ML-r²SCAN on a learned potential's paths gives Pt migration by the vacancy mechanism in PdPt8 in I4/mmm (path: the easiest) a migration barrier E$_{m}$ of 1.34 eV.
ML-r²SCAN on a learned potential's paths predicts that B migration by the vacancy mechanism in MgNi3B2 in Cccm (path: the easiest) has a migration barrier E$_{m}$ of 1.45 eV.
ML-r²SCAN on a learned potential's paths gives scandium vacancy (v$_{\mathrm{Sc}}$) diffusion in triclinic Sc$_{5}$NbVO$_{12}$ in P$\bar{1}$, triclinic (ion charge: 3, path: the easiest) a migration barrier E$_{m}$ of 2.02 eV.
ML-HSE06 on a learned potential's paths gives Se migration by the vacancy mechanism in Sc2Se3 in Fddd (charge: -2, path: the easiest) a migration barrier E$_{m}$ of 1.71 eV.
ML-HSE06 on a learned potential's paths predicts that migration of the aluminum interstitial in tetragonal Ga$_{3}$AlP$_{4}$ in I$\bar{4}$2m, tetragonal (ion charge: 3, path: the easiest) has a migration barrier E$_{m}$ of 1.28 eV.
ML-HSE06 on a learned potential's paths gives selenium vacancy (V$_{\mathrm{Se}}$) diffusion in orthorhombic InSe in Pnnm, orthorhombic (ion charge: -2, path: the easiest) a migration barrier E$_{m}$ of 0.71 eV.
ML-r²SCAN on a learned potential's paths gives indium vacancy (V$_{\mathrm{In}}$) diffusion in hexagonal La$_{3}$BeInS$_{7}$ in P6$_{3}$, hexagonal (ion charge: 1, path: the easiest) a migration barrier E$_{m}$ of 1.18 eV.
ML-r²SCAN on a learned potential's paths predicts that platinum vacancy (V$_{\mathrm{Pt}}$) diffusion in tetragonal Ti$_{8}$InIr$_{3}$Pt$_{4}$ in P$\bar{4}$m2, tetragonal (path: the easiest) has a migration barrier E$_{m}$ of 2.14 eV.
ML-HSE06 on a learned potential's paths predicts that migration of the selenium interstitial in rhombohedral Al$_{2}$Se$_{3}$ in R$\bar{3}$c, rhombohedral (path: the easiest) has a migration barrier E$_{m}$ of 0.31 eV.
ML-r²SCAN on a learned potential's paths predicts that tin vacancy (V$_{\mathrm{Sn}}$) diffusion in tetragonal Sr$_{5}$In$_{4}$Sn in P4/mmm, tetragonal (path: the easiest) has a migration barrier E$_{m}$ of 1.14 eV.
ML-HSE06 on a learned potential's paths gives fluorine vacancy (V$_{\mathrm{F}}$) diffusion in tetragonal Sr$_{5}$Sb$_{3}$F in I4/mcm, tetragonal (ion charge: -1, path: the easiest) a migration barrier E$_{m}$ of 2.14 eV.
ML-r²SCAN on a learned potential's paths predicts that oxygen vacancy (V$_{\mathrm{O}}$) diffusion in monoclinic Th$_{3}$HfO$_{8}$ in P2$_{1}$/c, monoclinic (ion charge: -2, path: the easiest) has a migration barrier E$_{m}$ of 0.63 eV.
ML-r²SCAN on a learned potential's paths predicts that vanadium vacancy (v$_{\mathrm{V}}$) diffusion in monoclinic Mn$_{11}$Al$_{3}$V$_{4}$Ga$_{2}$Mo$_{2}$ in Cm, monoclinic (path: the easiest) has a migration barrier E$_{m}$ of 1.22 eV.
ML-r²SCAN on a learned potential's paths gives tungsten vacancy (V$_{\mathrm{W}}$) diffusion in tetragonal W$_{2}$Ta in I4/mcm, tetragonal (path: the easiest) a migration barrier E$_{m}$ of 2.18 eV.
ML-HSE06 on a learned potential's paths gives bismuth vacancy (V$_{\mathrm{Bi}}$) diffusion in rhombohedral BiHgTe$_{2}$ in R3m, rhombohedral (ion charge: 2, path: the easiest) a migration barrier E$_{m}$ of 1.06 eV.
ML-HSE06 on a learned potential's paths gives migration of the calcium interstitial in tetragonal Ca$_{4}$Ni$_{3}$O$_{8}$ in I4/mmm, tetragonal (ion charge: 3, path: the easiest) a migration barrier E$_{m}$ of 1.16 eV.